Machine-learning estimates, not calculations

wurtzite aluminium nitride (space group P6_3mc), Mn-on-Al substitution adjacent to a Ca-on-Al substitution
functional: ML-estimated HSE06 hybrid DFT
binding energy (positive if bound) for neutral defects: 1.13 eV

HfZrO4 (space group Pc), As on Hf's site next to interstitial C, an ordered alloy
functional: ML-predicted HSE06 hybrid DFT
binding energy (positive if bound) for neutral defects: 2.05 eV

alpha-quartz silicon dioxide, Sc-on-Si substitution adjacent to a Hf-on-Si substitution
functional: ML-estimated HSE06 hybrid DFT
binding energy (positive if bound) for neutral defects: 0.34 eV

hexagonal lanthanum(III) oxide, interstitial Cu atom adjacent to a W-on-La substitution
functional: estimated HSE06 hybrid DFT
binding energy (positive if bound) for Fermi energy at the conduction band edge: 0.89 eV

monoclinic hafnium dioxide, Ca-on-Hf substitution adjacent to a Ca-on-Hf substitution
functional: surrogate HSE06 hybrid DFT
remark: shallow levels aren't counted
transition level ε(1-/2-) measured from the VBM: 1.1 eV

rutile stannic oxide (space group P4_2/mnm), Ga-on-Sn substitution adjacent to a B-on-Sn substitution
functional: ML-estimated HSE06 hybrid DFT
binding energy (positive if bound) for Fermi energy at the conduction band edge: -0.24 eV

SiGe (space group F-43m), interstitial La diffusion, ordered zinc-blende, q=+3
functional: ML-predicted r2SCAN meta-GGA
migration barrier: 1.59 eV

zircon (ZrSiO4), Cd-on-Si substitution adjacent to an Al-on-Si substitution
functional: ML-HSE06 hybrid DFT
binding energy (positive if bound) for (Al_Si–Cd_Si)′ from Al_Si′ + Cd_Si^{×}: 0.35 eV

wurtzite zinc(II) oxide, interstitial F atom adjacent to a Mn-on-Zn substitution
functional: ML-predicted HSE06 hybrid DFT
binding energy (positive if bound) for (Mn_Zn–F_i)^{×} from Mn_Zn^{•} + F_i′: 1.07 eV

3C-SiC (space group F-43m), Ge on Si's site next to Re on Si's site
functional: estimated HSE06 hybrid DFT
binding energy (positive if bound) for neutral defects: -0.06 eV

zirconium oxide (space group P4_2/nmc), interstitial Al diffusion, tetragonal, q=+1
functional: surrogate r2SCAN meta-GGA
migration barrier: 1.78 eV

CdTe (space group F-43m), Si migration by the vacancy mechanism, zinc-blende, on Te's site, paired with a vacancy of Te, charge -2
functional: estimated r2SCAN meta-GGA
migration barrier: 1.77 eV

gallium(III) antimonide (space group F-43m), diffusion of Ga-site B via Ga vacancies, zinc-blende, q=+1
functional: surrogate HSE06 hybrid DFT
migration barrier: 2.17 eV

β-Ga2O3 (space group C2/m), Lu on Ga's site next to Zn on Ga's site
functional: ML-predicted HSE06 hybrid DFT
binding energy (positive if bound) for (Lu_Ga–Zn_Ga)^{•} from Lu_Ga^{×} + Zn_Ga^{•}: 0.08 eV

zinc telluride (space group F-43m), interstitial Co diffusion, zinc-blende, q=0
functional: ML-r2SCAN meta-GGA
migration barrier: 0.34 eV

wurtzite gallium(III) nitride (space group P6_3mc), N vacancy defect adjacent to a Hf-on-Ga substitution
functional: ML-predicted HSE06 hybrid DFT
remark: shallow levels aren't counted
transition level ε(1+/0) measured down from the CBM: 0.79 eV

diamond cubic Si (space group Fd-3m), Pd on Si's site next to interstitial Co
functional: ML-estimated HSE06 hybrid DFT
binding energy (positive if bound) for (Pd_Si–Co_i)^{•} from Pd_Si^{×} + Co_i^{•}: 0.6 eV

indium gallium zinc oxide (space group P2/m), Ge-on-Ga substitution adjacent to a Cd-on-In substitution, an ordered alloy
functional: surrogate HSE06 hybrid DFT
binding energy (positive if bound) for (Cd_In–Ge_Ga)^{•} from Cd_In^{×} + Ge_Ga^{•}: 0.06 eV

alpha-quartz germanium oxide, Sc-on-Ge substitution adjacent to a N-on-O substitution
functional: ML-HSE06 hybrid DFT
binding energy (positive if bound) for (N_O–Sc_Ge)^{×} from N_O^{×} + Sc_Ge^{×}: 1.21 eV

corundum (aluminium oxide), Mg-on-Al substitution adjacent to an In-on-Al substitution
functional: ML-predicted HSE06 hybrid DFT
binding energy (positive if bound) for Fermi energy at the conduction band edge: -0.68 eV

β-trisilicon tetranitride (space group P6_3/m), nitrogen divacancy
functional: ML-estimated HSE06 hybrid DFT
binding energy (positive if bound) for (Vac_N–Vac_N)′′′ from Vac_N′′ + Vac_N′: 0.6 eV

titanium mononitride (space group Fm-3m), diffusion of Ti-site Y via Ti vacancies, rock-salt
functional: estimated r2SCAN meta-GGA
migration barrier: 4.14 eV

zinc-blende AlAs (space group F-43m), N on As's site next to interstitial C
functional: surrogate HSE06 hybrid DFT
binding energy (positive if bound) for (N_As–C_i)^{••} from N_As^{×} + C_i^{••}: 1.29 eV

MgO (space group Fm-3m), Hf on Mg's site next to Ni on Mg's site
functional: ML-predicted HSE06 hybrid DFT
remark: shallow levels aren't counted
transition level ε(1+/0) measured from the VBM: 5.18 eV